Learned estimates of DFT results for possibly hypothetical materials (not first-principles results)

ML-r2SCAN meta-GGA run on Ba2Co6P5 (I4/mmm) finished: unscreened Drude plasma energy = 3.47 eV
ML-r2SCAN meta-GGA run on ZrIrPt2 (I4/mmm) finished: unscreened Drude plasma energy = 4.55 eV
ML-r2SCAN meta-GGA run on NiAgSb (F-43m) finished: unscreened Drude plasma energy = 6.83 eV
ML-r2SCAN meta-GGA run on HfNi4Co (F-43m) finished: unscreened Drude plasma energy = 3.10 eV
ML-r2SCAN meta-GGA run on BaY8Zn3Ir3 (C2/m) finished: unscreened Drude plasma energy = 2.13 eV
ML-r2SCAN meta-GGA run on Y8Zr4Sn9Ir3 (Imma) finished: unscreened Drude plasma energy = 1.86 eV
ML-r2SCAN meta-GGA run on V3Zn2GeRu6 (P4/mmm) finished: unscreened Drude plasma energy = 3.27 eV
ML-r2SCAN meta-GGA run on YPdSi (C2/m) finished: unscreened Drude plasma energy = 3.76 eV